# Surrogate-model predictions for real and hypothetical materials (not calculations)

| crystal | space group | functional | result |
|---|---|---|---|
| C3CdCsN3S3 | P21/c, no. 14 | ML-r²SCAN shifted to the HSE06 gap | ideal PCE at 0.5 μm absorber thickness (direct transitions only) 0.0 % |
| Ag2TcI6 | R-3 | ML-r²SCAN+rVV10 shifted to the HSE06 gap | index of refraction at 589 nm 3.19 |
| Ti-terminated Ti2SC(0001) with a Cu(001) overlayer | - | ML-r²SCAN+rVV10 | interfacial distance 2.20 Å |
| Cu2PdSr2 | Amm2, no. 38 | ML-r²SCAN | bandwidth of hyperbolic dispersion 0.000 eV |